Machine-learning estimates, not calculations

tetragonal niobium arsenide (001)/M-LiTa₃O₈(110) stack
functional: ML-estimated r2SCAN+rVV10
remark: this method failed a lab check: work of separation
work of separation per unit area: 1.66 J/m²

Rh(001) on W-ended WC(0001) (tungsten carbide structure)
functional: ML-estimated r2SCAN+rVV10
remark: this method has passed no lab check, and failed one on pairs that react
interface separation energy: 6.04 J/m²

titanium aluminide (101) on top of Li-ended lithium aluminate (101)
functional: ML-estimated r2SCAN+rVV10
remark: this method failed a lab check: a work of adhesion's change between two substrates
interface separation energy: 1.14 J/m²

cubic HoTl(111)/tetragonal Ta₃B₂(111) stack
functional: ML-estimated r2SCAN+rVV10
work of separation per unit area: 3.35 J/m²

Fd-3m LuIr2(110) on Fm-3m ScSe(100)
functional: ML-estimated r2SCAN+rVV10
work of separation per unit area: 3 J/m²

fcc rhodium(111)/tetragonal zinc tin arsenide (110) stack
functional: ML-estimated r2SCAN+rVV10
remark: this method failed a lab check: work of separation
work of separation per unit area: 2.86 J/m²

cubic MgAg(100)/cubic magnesium ditelluride (100) stack
functional: ML-estimated r2SCAN+rVV10
remark: this method failed a lab check: work of separation
work of separation per unit area: 1.49 J/m²

F-43m SiC(100) on Pm-3m Sr3BiN(110)
functional: ML-estimated r2SCAN+rVV10
work of separation per unit area: 1.91 J/m²

orthorhombic LaAsTe(100)/rhombohedral potassium bromate (11-20) stack
functional: ML-estimated r2SCAN+rVV10
work of separation per unit area: 0.7 J/m²

orthorhombic scandium monosilicide (010)/titanium disilicide (010) (Fddd) stack
functional: ML-estimated r2SCAN+rVV10
work of separation per unit area: 2.58 J/m²

Fm-3m Cu(111) on Cmc21 Ag5SbS4(010)
functional: ML-estimated r2SCAN+rVV10
remark: this method failed a lab check: work of separation
work of separation per unit area: 1.49 J/m²

lead(001) on top of titanium monoboride (101)
functional: ML-estimated r2SCAN+rVV10
remark: this method has passed no lab check, and failed one on pairs that react
interface separation energy: 1.82 J/m²

R-3m CdCN2(11-20) on Fd-3m Ge(110)
functional: ML-estimated r2SCAN+rVV10
work of separation per unit area: 1.11 J/m²

molybdenum(110) on top of α-silicon nitride-structured silicon nitride (10−10)
functional: ML-estimated r2SCAN+rVV10
remark: this method failed its lab check
interface separation energy: 3.26 J/m²

cubic LaCd(110)/orthorhombic SrNbO₃(010) stack
functional: ML-estimated r2SCAN+rVV10
work of separation per unit area: 1.66 J/m²

I4/mcm Nb5Ge3(211) on R-3 Pd20Te7(11-20)
functional: ML-estimated r2SCAN+rVV10
work of separation per unit area: 3.39 J/m²

Pm-3m TmAu(100) on P42/mnm Ti2N(111)
functional: ML-estimated r2SCAN+rVV10
work of separation per unit area: 3.3 J/m²

F-43m SiC(111)B on Cmcm KCuO2(010)
functional: ML-estimated r2SCAN+rVV10
work of separation per unit area: 1.04 J/m²

orthorhombic YGe(001)/bcc niobium(110) stack
functional: ML-estimated r2SCAN+rVV10
work of separation per unit area: 2.67 J/m²

C15 HfMo₂(110)/B2 VTc(100) stack
functional: ML-estimated r2SCAN+rVV10
work of separation per unit area: 5.5 J/m²

bcc sodium(100)/tetragonal cadmium tin phosphide (100) stack
functional: ML-estimated r2SCAN+rVV10
remark: this method failed a lab check: work of separation
work of separation per unit area: 1.27 J/m²

Im-3m W(110) on Pna21 ZnSiN2(010)
functional: ML-estimated r2SCAN+rVV10
remark: this method failed a lab check: work of separation
work of separation per unit area: 2.95 J/m²

hexagonal LiPd(10-10)/CaCu5-type ThIr₅(10-10) stack
functional: ML-estimated r2SCAN+rVV10
work of separation per unit area: 3.4 J/m²

cubic cobalt aluminide (110)/monoclinic arsenic triselenide (010) stack
functional: ML-estimated r2SCAN+rVV10
remark: this method failed a lab check: work of separation
work of separation per unit area: 1.57 J/m²

cubic lanthanum aluminate (110)/trigonal barium antimonate (10-12) stack
functional: ML-estimated r2SCAN+rVV10
work of separation per unit area: 1.63 J/m²

cubic yttrium monoselenide (100)/cubic ScPt(111) stack
functional: ML-estimated r2SCAN+rVV10
work of separation per unit area: 1.9 J/m²

Pm-3m ScPt3(110) on I4/m Zr5Te4(100)
functional: ML-estimated r2SCAN+rVV10
work of separation per unit area: 3.01 J/m²

rhodium(111) on top of niobium monoxide (110)
functional: ML-estimated r2SCAN+rVV10
remark: this method has passed no lab check, and failed one on pairs that react
interface separation energy: 3.78 J/m²

cubic lanthanum monoselenide (100)/tetragonal lanthanum oxyfluoride (001) stack
functional: ML-estimated r2SCAN+rVV10
remark: this method failed a lab check: work of separation
work of separation per unit area: 0.98 J/m²

cation-ordered rock-salt lithium orthoniobate (100)/tetragonal PZT 50/50 (110) [perovskite (100)] stack
functional: ML-estimated r2SCAN+rVV10
work of separation per unit area: 1.79 J/m²

orthorhombic vanadium monoboride (010)/hexagonal molybdenum ditelluride (0001) stack
functional: ML-estimated r2SCAN+rVV10
remark: this method failed a lab check: work of separation
work of separation per unit area: 1.85 J/m²

indium(101) on top of zinc tungstate (010)
functional: ML-estimated r2SCAN+rVV10
remark: this method failed a lab check: a work of adhesion's change between two substrates
interface separation energy: 0.48 J/m²